Learned estimates of DFT results for known or invented materials

* V₂Hg₃Se₈ in P3̄m1, #164: ML-r2SCAN and r2SCAN+rVV10 static dielectric constant 15.0
* ordered Ge₀.₁₂₅Sn₀.₈₇₅O₂ in C2, #5: ML-r2SCAN, with HSE06's ε∞ static dielectric constant 11.9
* ZnScInS3 in R3m: ML-HSEsol static dielectric constant 32.1
* Na2AgSb in F-43m: ML-r2SCAN static dielectric constant 25.8
* C2S7Cl6 in P-1: ML-HSEsol static dielectric constant 4.09
* AgNbTeS₃O₃ in C2/m, #12: ML-r2SCAN static dielectric constant 19.9
* Rb3Ti3Sn2Te3Se7 in P1: ML-r2SCAN and r2SCAN+rVV10 static dielectric constant 14.4
* Ga₇AlCa₆O₁₈ in P1, #1: ML-r2SCAN0 static dielectric constant 8.8
* MnOF2 in P21/c: ML-r2SCAN+U and HSE06 static dielectric constant 7.0
* MoSi₂P₄ in R3m, #160: ML-r2SCAN static dielectric constant 12.2
* HfAg₂GeSe₄ in Pmn2₁, #31: ML-r2SCAN static dielectric constant 16.2
* PdSr₆O₈ in Fm3̄m, #225: ML-r2SCAN static dielectric constant 12.2